Estimates, from a fitted model

# ML-estimated volume per atom [Å³ per atom]; ML-estimated Debye temperature θ_D [K]; ML-estimated formation enthalpy [eV atom⁻¹]; ML-estimated highest Γ-point phonon frequency [cm⁻¹]; ML-estimated coefficient of thermal conductivity [W/(m K)]
Cu2B2Se7 = 20.4, 229, -0.19, 759, 2.4
NbTaBr10 = 31.0, 120, -0.98, 314, 0.64
P21/c Ba5GeBi3 = 40.4, 144, -0.95, 163, 0.59
SrH2O4F2 = 11.68, 320, -1.52, 2419, 1.2
K4Ti2As4H7O18 (P21/c, No. 14) = 12.98, 365, -1.81, 1929, 1.3
Ge2Ni15 = 11.14, 426, -0.15, 284, 42
SmLu2PS7 = 21.4, 271, -1.70, 520, 1.0
RbSm2Cu0.8Ag0.2S4 = 24.5, 256, -1.85, 303, 1.2
CoCu2Ga = 12.00, 395, -0.12, 264, 53
Cu2KH8C6Br6 = 16.88, 178, -0.28, 3128, 1.2
Hf0.9Zr0.1SiO4 = 10.82, 622, -3.56, 1022, 10
MnTaH4O5F = 9.70, 373, -1.96, 2874, 1.3
ScZn3B = 14.23, 418, -0.42, 552, 28
Sb6GeO4 = 20.4, 249, -0.87, 474, 1.6
P-1 ZnH18Ru16N2Cl2O = 9.57, 384, -0.11, 1554, 11
Cs4SeO2 = 33.9, 120, -1.31, 477, 0.51
K2Zr3O5N4 = 14.36, 418, -2.13, 1043, 4.2
Cr3RuTeSe7Br9 = 27.9, 156, -0.58, 349, 0.77
Mn3.8Ni0.2Al11 = 14.35, 545, -0.23, 406, 16
NdBi3 = 30.0, 137, -0.62, 112, 16
FeTiP3O11 = 12.49, 533, -2.51, 1243, 3.2
Cs3GaH6 = 22.4, 163, -0.30, 1591, 1.2
Cs5Fe4Sn5H4S17N = 26.2, 191, -0.74, 1036, 1.0
SrBe2Sb2 = 23.3, 297, -0.46, 468, 6.7
Te4Rh3H12 = 13.38, 213, -0.10, 2193, 2.8
Eu2P0.3As0.7Br (R-3m, No. 166) = 31.1, 200, -1.85, 184, 1.6
Li2KHoF5.82I0.18 = 13.20, 358, -3.59, 552, 1.5
Lu0.9Sm0.1Ba2Cu4O8 = 13.41, 334, -1.95, 622, 3.3
NdAs2BrO9 = 14.81, 321, -1.57, 942, 1.7
CaFe2As4O14 = 12.82, 442, -1.74, 977, 3.8
EuPd2S2 = 18.75, 223, -1.10, 329, 4.1
Ga4Sn3O12 = 11.25, 490, -2.07, 829, 7.4